amorphous Ge21Si32Te47
functional: ML-r²SCAN+rVV10
remark: a learned potential made the glass
Young's modulus: 30.9 GPa